These calculated values have been blurred a little, so none is exact.

If approximate DFT-HSE06 is used for Ga on Sn's site next to In on Sn's site in rutile SnO2 (P42/mnm), the resulting Eb (energy cost of separating the pair) for (Ga(Sn)–In(Sn))^2- formed from Ga(Sn)^- + In(Sn)^- is about -0.35 eV.
System: C on O's site next to Hf on Zr's site in monoclinic ZrO2 (P21/c); functional: approximate DFT-HSE06; Eb (energy cost of separating the pair) for (C(O)–Hf(Zr))^3+ formed from C(O)^3+ + Hf(Zr)^0: about 0.20 eV.
With approximate DFT-HSE06, the Eb (energy cost of separating the pair) for (Be(C)–Si(C))^2- formed from Be(C)^2- + Si(C)^0 for Be on C's site next to Si on C's site in C (Fd-3m) is about -2.04 eV.
If you need the Eb (energy cost of separating the pair) for (F(O)–V(Hf))^- formed from F(O)^+ + V(Hf)^2- for a fluorine atom occupying an oxygen lattice site adjacent to a hafnium monovacancy (F(O)–V(Hf)) in hafnon (HfSiO4), approximate DFT-r2SCAN gives about 2.4 eV.
Q: What is the approximate DFT-r2SCAN Eb (energy cost of separating the pair) for (Ga(Al)–N(i))^2+ formed from Ga(Al)^0 + N(i)^2+ for a gallium atom occupying an aluminum lattice site adjacent to interstitial nitrogen (Ga(Al)–N(i)) in wurtzite AlN? A: about -0.1 eV.
Evaluating the Eb (energy cost of separating the pair) for (N(i)–N(i))^0 formed from N(i)^0 + N(i)^0 for interstitial nitrogen adjacent to interstitial nitrogen (N(i)–N(i)) in wurtzite AlN (No. 186) with approximate PBE0 gives about 1.58 eV.
Based on approximate DFT-HSE06, the Eb (energy cost of separating the pair) for n-type limit, EF = Ec for a tantalum atom occupying a tungsten lattice site adjacent to a tungsten monovacancy (Ta(W)–V(W)) in 2H-WSe2 (remark: Ta_W–v_W(-3) may not be converged) is estimated at -0.18 eV.
According to approximate DFT-HSE06, the Eb (energy cost of separating the pair) for n-type limit, EF = Ec for In on Zn's site next to In on Zn's site in wurtzite ZnO (P63mc) equals about -0.7 eV.
We report the approximate PBE0 Eb (energy cost of separating the pair) for (Ge(Al)–Hf(Al))^2- formed from Ge(Al)^- + Hf(Al)^- for a germanium atom occupying an aluminum lattice site adjacent to a hafnium atom occupying an aluminum lattice site (Ge(Al)–Hf(Al)) in wurtzite AlN as about 1.6 eV.
If approximate DFT-r2SCAN is used for an aluminum atom occupying a silicon lattice site adjacent to a magnesium atom occupying a silicon lattice site (Al(Si)–Mg(Si)) in alpha-quartz SiO2 (No. 154) (remark: Al_Si–Mg_Si(-3) may not be converged), the resulting Eb (energy cost of separating the pair) for (Al(Si)–Mg(Si))^3- formed from Al(Si)^- + Mg(Si)^2- is -2.2 eV.
The approximate PBE0 number for the Eb (energy cost of separating the pair) for (Al(Si)–Ge(Si))^+ formed from Al(Si)^+ + Ge(Si)^0 of Al on Si's site next to Ge on Si's site in α-quartz SiO2 (P3221) is about 0.1 eV.
The approximate DFT-HSE06 Eb (energy cost of separating the pair) for EF = Ev + Eg/2 for substitutional gallium adjacent to a hydrogen interstitial defect (Ga(Ge)–H(i)) in diamond-cubic Ge is 0.93 eV.
We report the approximate DFT-HSE06 Eb (energy cost of separating the pair) for EF = Ev + Eg/2 for an iron atom occupying a gallium lattice site adjacent to a magnesium atom occupying a gallium lattice site (Fe(Ga)–Mg(Ga)) in monoclinic Ga2O3 as about 0.05 eV.
Note that the approximate DFT-r2SCAN Eb (energy cost of separating the pair) for (Li(Zn)–Li(Zn))^2- formed from Li(Zn)^- + Li(Zn)^- for a lithium atom occupying a zinc lattice site adjacent to a lithium atom occupying a zinc lattice site (Li(Zn)–Li(Zn)) in InGaZnO4 (No. 10, compositionally ordered alloy) is about -0.78 eV.
For the Eb (energy cost of separating the pair) for (Ti(Ga)–Zr(Ga))^+ formed from Ti(Ga)^0 + Zr(Ga)^+ for Ti on Ga's site next to Zr on Ga's site in β-Ga2O3 (C2/m), the approximate DFT-HSE06 value is about 0.22 eV.
The approximate DFT-r2SCAN value of the Eb (energy cost of separating the pair) for (N(O)–Ta(Zr))^3+ formed from N(O)^2+ + Ta(Zr)^+ for a nitrogen atom occupying an oxygen lattice site adjacent to a tantalum atom occupying a zirconium lattice site (N(O)–Ta(Zr)) in baddeleyite (ZrO2) is -0.25 eV.
The entry for C on N's site next to P on Si's site in Si2N2O (Cmc21) records the approximate DFT-HSE06 Eb (energy cost of separating the pair) for (C(N)–P(Si))^0 formed from C(N)^- + P(Si)^+ as 1.58 eV.
